Estimated by a model fitted to DFT

Within ML-estimated HSE06, a vacancy of Hf next to interstitial Mn in monoclinic HfO2 in P21/c is found to have a pair binding energy for Vac_Hf⁻⁴ + Mnᵢ⁺¹ → (Vac_Hf–Mnᵢ)⁻³ (energy released on pairing) of 3.42 eV.